Predictions of a model fitted to DFT:

C3H3O3N3 (space group C2/c); ML-r2SCAN+rVV10; average electron effective mass: 3.6 m₀